Compound, Space group, System, Method, Result
C11H17NO3, C2, calculated at 300 K, ML-r²SCAN+rVV10, isotopically pure lattice thermal conductivity 1.56 W/(m K)
CoTiSi, Pnma, "neutral point defect V_Ti, Ti-rich", ML-r2SCAN, formation energy 3.83 eV